Estimates for ideal, clean interfaces

Formula; Method; Remark; Result
orthorhombic FeP2 (010)/wurtz-stannite Cu2CdSiS4 (010) junction; ML-r²SCAN+rVV10; -; work per unit area to separate the interface into two free surfaces 0.76 J/m2
hexagonal InN (11-20)/orthorhombic Rb2PtS2 (011) junction; ML-r²SCAN+rVV10; -; work per unit area to separate the interface into two free surfaces 0.6 J/m2
monoclinic Ni5Ge3 (110)/tetragonal Mn2Au (103) junction; ML-r²SCAN+rVV10; -; work per unit area to separate the interface into two free surfaces 2.79 J/m2
tetragonal CoSn2 (100)/tetragonal Ti4O5 (100) junction; ML-r²SCAN+rVV10; -; work per unit area to separate the interface into two free surfaces 1.77 J/m2
cubic TaC (100)/orthorhombic CaTi2O4 (001) junction; ML-r²SCAN+rVV10; -; work per unit area to separate the interface into two free surfaces 1.72 J/m2
tetragonal Pt3Ge (101)/fcc Cu (111) junction; ML-r²SCAN+rVV10; -; work per unit area to separate the interface into two free surfaces 3.2 J/m2
trigonal Ta2C (10-10)/orthorhombic RbO (011) junction; ML-r²SCAN+rVV10; this method failed a lab check: work of separation; work per unit area to separate the interface into two free surfaces 2.37 J/m2
OsB2 (110)–TiAl (101) interface; ML-r²SCAN+rVV10; this method has passed no lab check, and failed one on pairs that react; reversible work per unit area to separate the interface into two free surfaces 4.27 J/m2
Pm-3m ZrIr3(110) on Pm-3m PaIr3(100); ML-r²SCAN+rVV10; -; work per unit area to separate the interface into two free surfaces 5.2 J/m2
tetragonal Nb3Si (100)/Chevrel-phase Mo3Te4 (10-11) junction; ML-r²SCAN+rVV10; -; work per unit area to separate the interface into two free surfaces 2.09 J/m2
rhombohedral Ba3As2O8 (01-12)/palmierite-type Sr3V2O8 (01-12) junction; ML-r²SCAN+rVV10; -; work per unit area to separate the interface into two free surfaces 1.75 J/m2
rhombohedral LaAlO3 (10-14)/cubic SrMnO3 (110) junction; ML-r²SCAN+rVV10; -; work per unit area to separate the interface into two free surfaces 3.6 J/m2
rhombohedral Ti2O3 (01-12)/monoclinic AlGa3N4 (010) [wurtzite (11-20)] junction; ML-r²SCAN+rVV10; this method failed a lab check: work of separation; work per unit area to separate the interface into two free surfaces 2.79 J/m2
tetragonal TaMoN (001)/tetragonal YB4 (001) junction; ML-r²SCAN+rVV10; -; work per unit area to separate the interface into two free surfaces 2.3 J/m2
W2B (101)–La (001) interface; ML-r²SCAN+rVV10; this method has passed no lab check, and failed one on pairs that react; reversible work per unit area to separate the interface into two free surfaces 3.4 J/m2
Mo-terminated Mo3Si (110)–Tl (0001) interface; ML-r²SCAN+rVV10; this method has passed no lab check, and failed one on pairs that react; reversible work per unit area to separate the interface into two free surfaces 2.23 J/m2